{"compound": "triclinic Ge7H6N4O4", "space_group": "P-1", "method": "ML-r2SCAN+rVV10", "predicted band gap [eV]": 2.94}
{"compound": "InxGa1−xAs (x = 0.4375)–In0.875Al0.0625Ga0.0625P heterointerface on GaAs(001)", "method": "ML-HSE06 + SOC", "remark": "this method failed a lab check", "hole barrier from the first layer into the second [eV]": 0.53}